Surrogate-model predictions

Within ML-estimated r2SCAN+rVV10, the TiSi(110) [Pnma]/Y4C5(010) [Pbam] interface is found to have a separation work of 2.7 J/m².

Within ML-estimated r2SCAN+rVV10, the Sn(101) [I41/amd]/Li2O(111) [Fm-3m] interface (remark: this method failed a lab check: work of separation) is found to have a separation work of 0.4 J/m².